{"formula": "Lu1 O4 Ru1", "sg": "P-1", "xc": "ML-r²SCAN", "phonon cut-off frequency ν_max [1/cm]": 787}
{"formula": "C1 F1 Li1 O3 Zn1", "sg": "P-6c2", "xc": "ML-r²SCAN", "phonon cut-off frequency ν_max [1/cm]": 1598}
{"formula": "Zn3TbRhO6", "sg": "R-3c", "xc": "ML-r²SCAN", "phonon cut-off frequency ν_max [1/cm]": 664}
{"formula": "O6 Sn2 Ti1", "sg": "P4_2/mnm", "xc": "ML-r²SCAN+rVV10", "phonon cut-off frequency ν_max [1/cm]": 786}
{"formula": "Cd1 N2 Si1", "sg": "Pna2_1", "xc": "ML-r²SCAN", "phonon cut-off frequency ν_max [1/cm]": 985}
{"formula": "Hf1 Nb2 O9 Sr3", "sg": "P2_1/c", "xc": "ML-r²SCAN+U", "phonon cut-off frequency ν_max [1/cm]": 793}
{"formula": "selenium monoxide (SeO)", "sg": "P1", "xc": "ML-r²SCAN+rVV10", "phonon cut-off frequency ν_max [1/cm]": 848}
{"formula": "La1 Ni4 Si4 Y3", "sg": "P4/nmm", "xc": "ML-r²SCAN", "phonon cut-off frequency ν_max [1/cm]": 357}
{"formula": "Cu1 F6 Li3", "sg": "Ia-3", "xc": "ML-r²SCAN+U", "phonon cut-off frequency ν_max [1/cm]": 618}
{"formula": "Li5 O5 Ta1", "sg": "C2/c", "xc": "ML-r²SCAN", "phonon cut-off frequency ν_max [1/cm]": 862}
{"formula": "BaCaGe5Br14", "sg": "P-3m1", "xc": "ML-r²SCAN+rVV10", "phonon cut-off frequency ν_max [1/cm]": 246}
{"formula": "gadolinium copper oxide (Gd2CuO4)", "sg": "I4/mmm", "xc": "ML-r²SCAN", "phonon cut-off frequency ν_max [1/cm]": 642}
{"formula": "Ni2 O5 Sc2", "sg": "Pbam", "xc": "ML-r²SCAN+U", "phonon cut-off frequency ν_max [1/cm]": 707}
{"formula": "I3 La1 O9", "sg": "P6_3", "xc": "ML-r²SCAN", "phonon cut-off frequency ν_max [1/cm]": 849}
{"formula": "La1 O6 Ru1 Sr2", "sg": "C2/m", "xc": "ML-r²SCAN", "phonon cut-off frequency ν_max [1/cm]": 728}
{"formula": "Ag1 Al3 Se5", "sg": "C2/m", "xc": "ML-r²SCAN", "phonon cut-off frequency ν_max [1/cm]": 441}
{"formula": "Li6V2GeBi8O31", "sg": "P-1", "xc": "ML-r²SCAN+rVV10", "phonon cut-off frequency ν_max [1/cm]": 811}
{"formula": "Cr2 Fe1 O8 Rb1", "sg": "Pnma", "xc": "ML-r²SCAN+U", "phonon cut-off frequency ν_max [1/cm]": 1059}
{"formula": "B13H2", "sg": "C2/m", "xc": "ML-r²SCAN", "phonon cut-off frequency ν_max [1/cm]": 2719}
{"formula": "Cl6 Mg2 Ni1", "sg": "C2/m", "xc": "ML-r²SCAN+U+rVV10", "phonon cut-off frequency ν_max [1/cm]": 372}
{"formula": "La2ZrO2S3", "sg": "Pnma", "xc": "ML-r²SCAN", "phonon cut-off frequency ν_max [1/cm]": 600}
{"formula": "Cl4 Fe1 O9 Sc1 Si4", "sg": "Fd-3m", "xc": "ML-r²SCAN+U", "phonon cut-off frequency ν_max [1/cm]": 1139}
{"formula": "MgN", "sg": "R-3m", "xc": "ML-r²SCAN+rVV10", "phonon cut-off frequency ν_max [1/cm]": 1059}
{"formula": "Co1 Ir1 Si1", "sg": "Pnma", "xc": "ML-r²SCAN", "phonon cut-off frequency ν_max [1/cm]": 440}
{"formula": "Sb2H6C6I10NCl13", "sg": "Pnma", "xc": "ML-r²SCAN+rVV10", "phonon cut-off frequency ν_max [1/cm]": 2875}
{"formula": "H2 O5 Sc2 Sr3", "sg": "I4/mmm", "xc": "ML-r²SCAN", "phonon cut-off frequency ν_max [1/cm]": 1117}
{"formula": "C17H18O", "sg": "P-1", "xc": "ML-r²SCAN+rVV10", "phonon cut-off frequency ν_max [1/cm]": 3238}
{"formula": "Er6MnAl6NiPt4", "sg": "P2/m", "xc": "ML-r²SCAN", "phonon cut-off frequency ν_max [1/cm]": 314}
{"formula": "Cs2 F6 Na1 Rh1", "sg": "C2/m", "xc": "ML-r²SCAN+U", "phonon cut-off frequency ν_max [1/cm]": 559}
{"formula": "Mo1 O8 P1 Rb2 Sc1", "sg": "Ibca", "xc": "ML-r²SCAN", "phonon cut-off frequency ν_max [1/cm]": 1138}
{"formula": "Bi4 H3 Nd3 O17 Ti4", "sg": "R-3c", "xc": "ML-r²SCAN", "phonon cut-off frequency ν_max [1/cm]": 2489}
{"formula": "As2 P9 Rb2 Si2 Sr8", "sg": "Cc", "xc": "ML-r²SCAN+rVV10", "phonon cut-off frequency ν_max [1/cm]": 514}